Task: estimate the ML-HSE06 result for S vacancy in Pd(SO4)2 (C2/m) (remark: further charges may be stable).
Answer: transition level above valence band (0/-1) 2.07 eV

Task: estimate the ML-DD-RSH-CAM result for a K_{Ba} center in barium carbonate (Pnma) (remark: further charges may be stable).
Answer: transition level above valence band (0/-1) 2.25 eV

Q: What does ML-DD-RSH-CAM give for a Fe_{Li} center in Li1 N3 Si2 (Cmc2₁) (remark: further charges may be stable)?
A: The transition level above valence band (0/-1) is 6.50 eV.

Q: What does ML-r2SCAN with HSE06 band edges give for an Al_{Ge} center in silver metagermanate (P2₁2₁2₁) (remark: further charges may be stable)?
A: The transition level above valence band (0/-1) is 0.49 eV.

Task: estimate the ML-r2SCAN with HSE06 band edges result for an Ag_{Te} center in O8 Te3 Zn2 (C2/c) (remark: further charges may be stable).
Answer: transition level above valence band (0/-1) 1.59 eV

Q: What does ML-r2SCAN with HSE06 band edges give for a Sn_{In} center in Al2 In1 O6 Sc1 (Pmc2₁) (remark: further charges may be stable)?
A: The transition level above valence band (0/-1) is 4.61 eV.

Task: estimate the ML-HSE06 result for a N_{O} center in Au2 Ba1 O4 (I4₁/a) (remark: further charges may be stable).
Answer: transition level above valence band (0/-1) 2.44 eV

Q: What does ML-r2SCAN with HSE06 band edges give for a Mg_{Li} center in dilithium cyanamide (I4/mmm) (remark: further charges may be stable)?
A: The transition level above valence band (0/-1) is 4.42 eV.